Estimated by a model fitted to DFT

Crystal & Theory & Remark & Work of separation [J/m²] \\
\hline
hexagonal Zr(0001) grown on hexagonal BaAgP(112̄0) & ML-r²SCAN+rVV10 & this method failed a lab check: work of separation & 2.2 \\
cubic HfN(100) grown on CsCl-type TiTc(110) & ML-r²SCAN+rVV10 & - & 3.47 \\